Compound; Space group; Case; Method; Frequency below which phonons contribute 90% of κL [cm-1]
IrTaCa₂O₆; P2₁/c; at 300 kelvin; ML-r2SCAN+U; 197
GaSm₈Se₂S₄N₅; C2/m; at 300 kelvin; ML-DFT (r2SCAN); 162
AlSeF; Pmn21; at 300 K; ML-r2SCAN+U; 225
Ga₂Cr₅O₃F₁₁; C2/m; at 300 kelvin; ML-r2SCAN+U; 193
kesterite SnZnAg₂Te₄; -; at 300 kelvin; ML-r2SCAN+rVV10; 61.0
FeTa₃Sc₂Sr₆O₁₈; Pc; at 300 kelvin; ML-r2SCAN+U; 282
Mo₉Tc₂MgP₂O₂₅; P1̄; at 300 kelvin; ML-r2SCAN+U; 155
MgBa₂GeAs₂O₉; P6₃/mcm; at 300 kelvin; ML-DFT (r2SCAN); 250
MnZnTeSe; R3m; at 300 kelvin; ML-r2SCAN+rVV10; 75
GdBi2O4I; P4/mmm; at 300 K; ML-DFT (r2SCAN); 265
Tb₂CuTeMoSe₂O₁₄; P1̄; at 300 kelvin; ML-DFT (r2SCAN); 192
Hg₂B₂O₅; P2₁/c; at 300 kelvin; ML-DFT (r2SCAN); 261
Ca3NF3; Pm-3m; at 300 K; ML-DFT (r2SCAN); 230
SnIn₂Te₄; P3̄m1; at 300 kelvin; ML-r2SCAN+rVV10; 64.0
Cd₃SrBa₈Te₁₂; P1; at 300 kelvin; ML-r2SCAN+rVV10; 61.5
Cu₃CaSr₂As₆O₂₁; Pna2₁; at 300 kelvin; ML-r2SCAN+U; 173
ordered Hf₀.₅Ti₀.₅O₃; Pm; at 300 kelvin; ML-r2SCAN+rVV10; 204
SnMgAg₂S₄; I4̄2m; at 300 kelvin; ML-r2SCAN+rVV10; 145
KPrO4; P4/nbm; at 300 K; ML-r2SCAN+rVV10; 165
GaGeAs; Pmn2₁; at 300 kelvin; ML-r2SCAN+rVV10; 126
NdK₂Br₅; Pnma; at 300 kelvin; ML-r2SCAN+rVV10; 80
ordered SrTe₀.₅S₀.₅; P4/mmm; at 300 kelvin; ML-DFT (r2SCAN); 110
AlCd₂LiSe₂S₂; Cm; at 300 kelvin; ML-r2SCAN+rVV10; 84
Sr5In28As7P25; P-43m; at 300 K; ML-r2SCAN+rVV10; 86